{"compound": "Sr2PO3N", "space_group": "Pnma, #62", "system": "H interstitial defect, in the growth that favours it most", "method": "ML-r²SCAN with HSE06 band edges", "remark": "further charges may be stable", "formation energy with the Fermi level at midgap [eV]": 1.48}
{"compound": "amorphous 74.3TiO2-9.3Ta2O5-16.4SiO2 (mol%)", "method": "ML-r²SCAN+rVV10", "remark": "a learned potential made the glass", "ρ [g/cc]": 4.44}
{"compound": "Pt3Sn(111) in contact with Al2O3(11−20) (corundum structure)", "method": "ML-r²SCAN+rVV10 with HSE06 band edges", "n-type Schottky barrier height [eV]": 3.69}
{"compound": "amorphous 55MgO-45SiO2 (mol%)", "method": "ML-r2SCAN meta-GGA", "remark": "a learned potential made the glass", "estimated band gap (tail states included) [eV]": 4.22}
{"compound": "NbPt2 on BAs(110)", "method": "ML-r2SCAN meta-GGA", "γ_int [J m-2]": 1.51}
{"compound": "In0.25Ga0.75As/In0.0625Al0.4375Ga0.5As, (001) orientation, at the in-plane lattice constant of In0.875Al0.125As", "method": "ML-HSE06 + SOC", "remark": "this method failed a lab check", "valence-band offset (In0.25Ga0.75As minus In0.0625Al0.4375Ga0.5As) [eV]": 0.17}
{"compound": "Re2Tc", "space_group": "R-3m, #166", "system": "Re diffusion via vacancies, path: the easiest", "method": "ML-r²SCAN on a learned potential's paths", "activation barrier for hopping [eV]": 1.77}
{"compound": "single-layer BiOI on an IrO2(110) electrode", "method": "ML-r²SCAN+rVV10 with HSE06 band edges", "remark": "this method failed a lab check", "n-type Schottky barrier height [eV]": 0.02}